crystal  symmetry  case  method  remark  result
ordered Mg₀.₅Zn₀.₅Se  Cm, #8  Li on the Zn site  ML-r²SCAN+rVV10 with HSE06 band edges  further charges may be stable  (0/-1) acceptor level above the valence band 0.55 eV
C₁₁H₁₅Br₃O₃S  P1̄, #2  -  ML-r²SCAN+rVV10  -  m_h* 8.6 m₀
trigonal TiS₂ (0001)/cubic GaAs (110)  -  -  ML-r²SCAN+rVV10 with HSE06 band edges  -  valence band offset E_v(TiS₂) − E_v(GaAs) -0.21 eV
Li₂Zn₄Te₂PtAu  I4mm, #107  -  ML-DFT-r2SCAN  -  ω_p 4.22 eV
C₁₄H₁₈MgO₆  P2₁/c, #14  vanadium on the Mg site  ML-r²SCAN with HSE06 band edges  further charges may be stable  (+1/0) donor level above the valence band 2.28 eV
NiTiZrGeTe₂  Immm, #71  -  ML-r²SCAN+rVV10  -  modulus of elasticity in shear 35.2 GPa
Mn  P6₃/mmc, #194  Ga in dilute solid solution  ML-DFT-r2SCAN  -  heat of solution with respect to the pure elemental solute -0.63 eV
BeMnCaAs₂  P3m1, #156  -  ML-r²SCAN+rVV10  -  average lattice thermal conductivity κ_L at 300 K without isotope scattering (Boltzmann transport equation, r2SCAN) 8.8 W/m·K
YSb  Fm3̄m, #225  -  ML-DFT-r2SCAN  -  room-temperature resistivity 22.6 μΩ cm
amorphous Al₂O₃/Y₂O₃-doped SiO₂ (7.9 mol% Al₂O₃ and 4.5 mol% Y₂O₃)  -  -  an ML model of a learned potential  -  density 2.45 g/cm3
MoLuO₄  C2/c, #15  -  ML-r²SCAN+U  -  modulus of elasticity in shear 80 GPa
Ba2In2O5  Ima2  Cl on O's site  ML-r²SCAN with HSE06 band edges  further charges may be stable  (0/-1) acceptor level above the valence band 2.24 eV
Pm-3m KMgF3(100) on Fm-3m PbSe(110)  -  -  ML-r²SCAN+rVV10 with HSE06 band edges  -  valence band offset E_v(KMgF₃) − E_v(PbSe) -4.93 eV
Y3SbO3  C2/m  (10-2) surface, from the bulk band edges  ML-DFT-HSE06  -  valence band maximum below the vacuum level 3.25 eV
amorphous Si₀.₇₂Al₀.₂₈O₁.₀₁N₀.₅₇  -  -  an ML model of a learned potential  -  density 2.70 g/cm3
La₃As₂Te  C2/m, #12  (201̄) slab  ML-DFT-r2SCAN  -  E_ads of HCOO (r2SCAN) -2.98 eV
GaAlP2  R3m  (0001) surface  an ML model of the study of adsorption in HSE06+D4 (starting from r²SCAN's structures)  -  C adsorption energy (HSE06+D4) 3.97 eV
Pt6ZnSn  Fm-3m  -  ML-DFT-r2SCAN  -  incompressibility 230 GPa
NaCl  P4/nmm, #129  -  ML-r²SCAN+rVV10  -  incompressibility 26.2 GPa
amorphous Ge32In23Se45  -  -  ML-r²SCAN+rVV10  a learned potential made the glass  modulus of elasticity 37.3 GPa
TaTiF₆  P1̄, #2  (101) slab, from the bulk band edges  ML-DFT-HSE06  -  valence band maximum below the vacuum level 5.22 eV
amorphous Ga₂O₃-PbO-WO₃ (molar ratio 33.3:44:22.7)  -  -  ML-r²SCAN+rVV10  a learned potential made the glass  density 6.52 g/cm3
NbCsN₂  Pbca, #61  -  ML-DFT-r2SCAN  -  static relative permittivity 16.3
GdB₆/Si (110) interface  -  -  ML-r²SCAN with HSE06 band edges  this method failed a lab check; 4f levels left out  n-type Schottky barrier height 0.41 eV
Y4Mg6Mn3Au  C2/m  (110) surface  ML-RPBE  -  adsorption energy of OH calculated with the RPBE functional -1.99 eV
Zr₃Ge  Pm3̄n, #223  -  ML-DFT-r2SCAN  -  mean linear CTE at 300 K 9.5 ppm/°C
Bi₃Hg₉Gd₄PSe₆  Pmmm, #47  -  ML-DFT-r2SCAN  -  room-temperature resistivity 69 μΩ cm
amorphous Zr₀.₆₁Sc₀.₂₁Mg₀.₁₈O₀.₇N₀.₆₇  -  -  ML-r²SCAN+rVV10  a learned potential made the glass  density 4.86 g/cm3
ordered Hg₀.₂₅Zn₀.₇₅Te  Pmn2₁, #31  -  ML-r²SCANh  -  estimated E_g 1.72 eV
Os (0001)/ZrSi₂ (111) interface  -  -  ML-r²SCAN+rVV10  this method failed a lab check  reversible work per unit area to separate the interface into two free surfaces 4.05 J m⁻²
InY4N3  P63/mmc  (10-10) surface  ML-DFT-r2SCAN  -  surface energy per unit area 1.24 J m⁻²
Ca₃Ga₅Si₂Ir  P4̄m2, #115  (001) slab  ML-DFT-r2SCAN  -  electron work function 2.81 eV